Estimates from a network trained on simulations (not calculations):

ML-r²SCAN run on Sc5Si3 on Si(001), with segregated H finished: interface energy = 0.71 J/m²
ML-r²SCAN+rVV10 run on CaSiAs2S6 [P1, #1], temperature: 300 finished: mean lattice thermal conductivity with one isotope of each element at 300 K by the Boltzmann equation in r2SCAN = 1.06 W/(m K)